Learned estimates of DFT results for possibly hypothetical materials (not first-principles results).

| Crystal | Symmetry | Functional | Energy of formation [eV/atom] |
|---|---|---|---|
| BaHgZnF6 | P312 | ML-DFT (r2SCAN) | -2.77 |